Estimated by a model fitted to DFT

With estimated r²SCAN+rVV10, we obtain for monoclinic SrBi$_2$O$_4$(100) with a cubic Pd$_{16}$S$_7$(110) overlayer (remark: this method failed a lab check: work of separation) a work of separation of 0.91 J/m².
Calculations on Al(111) on LaPO4(001) (monazite structure) with estimated r²SCAN+rVV10 (remark: this method failed a lab check: a work of adhesion's change between two substrates) yield a work of separation of 0.74 J/m².
With estimated r²SCAN+rVV10, we obtain for orthorhombic TlAgTe(100) with an orthorhombic ScGe$_2$(001) overlayer (remark: this method failed a lab check: work of separation) a work of separation of 0.82 J/m².
Calculations on tetragonal Ag$_2$BaGeS$_4$(001) with an ε-Cu$_{15}$Si$_4$(100) overlayer with estimated r²SCAN+rVV10 (remark: this method failed a lab check: work of separation) yield a work of separation of 1.13 J/m².
Calculations on wolframite-type ZnWO$_4$(010) with a TaN(11-20) (P-6m2) overlayer with estimated r²SCAN+rVV10 (remark: this method failed a lab check: work of separation) yield a work of separation of 2.38 J/m².
With estimated r²SCAN+rVV10, we obtain for chalcopyrite CuInTe$_2$(110) with a tetragonal Nb$_5$Ge$_3$(110) overlayer (remark: this method failed a lab check: work of separation) a work of separation of 2.26 J/m².
Calculations on β-ThCl$_4$(001) with a tetragonal CaHCl(001) overlayer with estimated r²SCAN+rVV10 yield a work of separation of 0.36 J/m².
With estimated r²SCAN+rVV10, we obtain for cuprite Cu$_2$O(110) with a hexagonal Nb$_3$Te$_4$(10-10) overlayer (remark: this method failed a lab check: work of separation) a work of separation of 1.71 J/m².
Calculations on orthorhombic Fe$_3$C(110) with an orthorhombic PtGe$_2$(110) overlayer with estimated r²SCAN+rVV10 yield a work of separation of 2.76 J/m².
Calculations on CuZn(110) on TaSi2(10−11) (C40 structure) with estimated r²SCAN+rVV10 (remark: this method has passed no lab check, and failed one on pairs that react) yield a work of separation of 2.8 J/m².
Calculations on P-3m1 Sb2Te(0001) on P63/mmc MoSe2(0001) with estimated r²SCAN+rVV10 (remark: this method failed a lab check: work of separation) yield a work of separation of 0.29 J/m².
Calculations on the Ag(001)/TiO$_2$(110) (rutile structure) interface with estimated r²SCAN+rVV10 (remark: this method failed a lab check: a work of adhesion's change between two substrates) yield a work of separation of 1.07 J/m².
With estimated r²SCAN+rVV10, we obtain for the Ce(001)/ZrO$_2$(001) (tetragonal zirconia structure) interface (remark: this method failed a lab check: a work of adhesion's change between two substrates) a work of separation of 1.89 J/m².
Calculations on Fm-3m CaS(100) on R-3m KDyS2(0001) with estimated r²SCAN+rVV10 yield a work of separation of 0.22 J/m².
Calculations on cubic SrTl(100) with a tetragonal NbAs(001) overlayer with estimated r²SCAN+rVV10 yield a work of separation of 2 J/m².
With estimated r²SCAN+rVV10, we obtain for 3C-Ag(100) with a hexagonal LaZn$_5$(10-10) overlayer a work of separation of 2.1 J/m².
With estimated r²SCAN+rVV10, we obtain for cubic TmAu(110) with a tetragonal Ta$_5$Si$_3$(211) overlayer a work of separation of 2.88 J/m².
With estimated r²SCAN+rVV10, we obtain for tetragonal MnF$_2$(100) with a cubic HgF$_2$(110) overlayer a work of separation of 0.71 J/m².
With estimated r²SCAN+rVV10, we obtain for P6222 TaGe2(10-10) on Pm-3m CuAu3(100) a work of separation of 2.7 J/m².
With estimated r²SCAN+rVV10, we obtain for ε-Cu$_{15}$Si$_4$(100) with an orthorhombic Pd$_2$B(010) overlayer a work of separation of 2.91 J/m².
With estimated r²SCAN+rVV10, we obtain for cubic antiperovskite Ca$_3$PN(110) with a cubic Rb$_2$O(110) overlayer a work of separation of 1.08 J/m².
Calculations on orthorhombic AlTaO$_4$(001) with a tetragonal ZnF$_2$(101) overlayer with estimated r²SCAN+rVV10 yield a work of separation of 2.16 J/m².
Calculations on hexagonal Nb$_2$AlC(0001) with a tetragonal Cr$_5$B$_3$(101) overlayer with estimated r²SCAN+rVV10 yield a work of separation of 5.68 J/m².
Calculations on monoclinic AlNbO$_4$(001) with a tetragonal Sn(100) overlayer with estimated r²SCAN+rVV10 (remark: this method failed a lab check: work of separation) yield a work of separation of 0.32 J/m².